Estimated by a model fitted to DFT

ML-r²SCAN+rVV10 gives a film of CoAl2O4(100) on AlO2H(100) a work of separation of 1 J/m².